Values estimated by a neural network for real and hypothetical materials:

nickel rhodium gallium antimonide NiRh₂GaSb₂ in No. 194, (101̄3) surface by ML-r2SCAN meta-GGA -> E_ads of CO (r2SCAN) -1.7 eV
BTi₂N(100) surface in No. 65 by ML-r2SCAN meta-GGA -> E_ads(Cl) from r2SCAN -2.5 eV